formula	symmetry	system	theory	remark	result
GdTeO4Cl	C2/m	-	an ML model of an optimally tuned hybrid with spin-orbit coupling	-	estimated band gap 5.7 eV
Na8Pd4TeS7	P1	-	ML-r2SCAN+rVV10, without spin-orbit coupling, averaged at 300 K, over all directions	-	mean hole mass 2.8 mₑ
Pd3Ge3Bi4	Cmcm	(010) facet	ML-r2SCAN meta-GGA	-	work function 4.1 eV
FePd2Bi	Pmmn	-	ML-r2SCAN+rVV10	-	shear modulus 25 GPa
Ba2Ni4ZnP3	I4mm	-	ML-r2SCAN meta-GGA	-	plasma frequency 3.8 eV
MoO2F2	R3c	-	ML-r2SCAN meta-GGA	-	static dielectric constant 6.5
Ra10Al4In6Te9Se6	Pnma	-	ML-r2SCAN+rVV10	-	bulk modulus 33 GPa
AgNbO3–LaAl0.5Lu0.5O3 heterointerface grown on SrTiO3(001)	-	-	an ML model of a dielectric-dependent hybrid with spin–orbit coupling	this method failed a lab check	electron barrier from the first layer into the second 3.7 eV
Pr3NO3	Pnma	(001) facet, from the bulk band edges	ML-r2SCAN meta-GGA	4f levels left out	ionization potential 4.2 eV
Tb2SeS2	R3m	selenium on the terbium site (Se_Tb)	ML-r2SCAN+rVV10 with HSE06 band edges	further charges may be stable; 4f levels left out	transition level above valence band (+1/0) 0.9 eV
Y5N4	P-1	-	ML-r2SCAN meta-GGA	-	bulk modulus 132 GPa
Sc6Ir7Ga16	Fm-3m	(210) facet	ML-RPBE	-	adsorption energy of S by RPBE -2.4 eV